Q: What does ML-r²SCAN give for V4Si [P4/mcc]?
A: The volume is 13.0 Å3/atom.

Task: estimate the ML-r²SCAN result for a (101̄0)-oriented rhombohedral GaF₃ surface [R3̄c].
Answer: direction-averaged surface stress (tensile positive) -0.37 N/m

Q: What does ML-r²SCAN give for triclinic MnNb₈Mo₃O₃₂ [P1]?
A: The phonon contribution to the Helmholtz free energy (T = 50 K) is 70.9 meV atom⁻¹.

Q: What does ML-r²SCAN+rVV10 shifted to the HSE06 gap give for monoclinic Tl₃Sc₃Ta₂S₈ [C2]?
A: The Abbe value is 7.8.

Q: What does ML-r²SCAN give for a neutral oxygen vacancy in orthorhombic Ra₃Sb₂O [Cmcm] (in the oxygen-rich limit)?
A: The formation energy without structural relaxation is 5.7 eV.

Task: estimate the ML-r²SCAN result for tetragonal Hf₅Pd₂Al [I4/mcm].
Answer: interband part of Im ε(ω) at a photon energy of 1.25 eV 37.1

Q: What does ML-r²SCAN+U give for CoAm2O4 [I4/mmm]?
A: The predicted SOC-corrected band gap is 0.00 eV.

Task: estimate the ML-r²SCAN result for monoclinic Ag₅OF₂ [Cm].
Answer: largest principal value of ω_p 3.74 eV

Q: What does ML-r²SCAN give for hexagonal Mg₂ZnYN₃ [P6₃/mmc]?
A: The phonon contribution to the Helmholtz free energy (T = 50 K) is 64.4 meV atom⁻¹.

Task: estimate the ML-r²SCAN with HSE06 band edges result for a tin interstitial in orthorhombic Ca₂SnSe₄ [Pbam] (growth conditions giving the lowest defect formation energy) (remark: further charges may be stable).
Answer: defect formation energy of the 0 charge state for E_F at the valence band edge 1.54 eV

Task: estimate the ML-r²SCAN+rVV10 result for the (010) surface of GeSb4Se7 [C2/c].
Answer: predicted energy gap at the surface 0.37 eV

Q: What does ML-r²SCAN shifted to the HSE06 gap + SOC give for triclinic BiGeNbO₆ [P1]?
A: The photovoltaic efficiency limit of a 0.5 μm film from direct optical transitions is 0.4 %.